ML estimates for known or invented materials:

| Formula | Method | Remark | Electron barrier [eV] |
|---|---|---|---|
| cubic vanadium dihydride (110) deposited on cubic lead sulfide (100) | ML-r2SCAN+rVV10 with HSE06 band edges | this method failed a lab check | -0.30 |
| cubic PrCd(100) deposited on tetragonal tin(IV) fluoride (001) | ML-r2SCAN+rVV10 with HSE06 band edges | this method failed a lab check; 4f levels left out | -0.11 |
| hexagonal rhodium monotelluride (10-11) deposited on tetragonal platinum(II) sulfide (101) | ML-r2SCAN+rVV10 with HSE06 band edges | this method failed a lab check | 0.83 |
| tetragonal tungsten disilicide (001) deposited on monoclinic indium germanate (110) | ML-r2SCAN+rVV10 with HSE06 band edges | this method failed a lab check | -0.12 |
| tetragonal yttrium tetraboride (001) deposited on tetragonal AgLaOS(102) | ML-r2SCAN+rVV10 with HSE06 band edges | this method failed a lab check | 0.55 |
| I41md NbAs(001) on Pm-3m KMgH3(110) | ML-r2SCAN+rVV10 with HSE06 band edges | this method failed a lab check | 0.72 |
| cubic hafnium nitride (100) deposited on orthorhombic silver thiophosphate (110) | ML-r2SCAN+rVV10 with HSE06 band edges | this method failed a lab check | 0.63 |
| tantalum nitride (10-11) [P-62m] deposited on tetragonal calcium hydride iodide (001) | ML-r2SCAN+rVV10 with HSE06 band edges | this method failed a lab check | 0.84 |